Estimated by a model fitted to DFT

C on Hf's site next to interstitial Cu in HfO2 (space group Pca21) was studied in estimated hybrid DFT (HSE06), where its binding energy (positive if they attract) (C_Hf(-4) + Cu_i(-1) → C_Hf–Cu_i(-5)) equals 2.39 eV.
Within surrogate hybrid DFT (HSE06), Se on O's site next to Sr on Si's site in α-quartz SiO2 (space group P3221) is found to have a binding energy (positive if they attract) (Fermi level at the valence band's top) of 4.01 eV.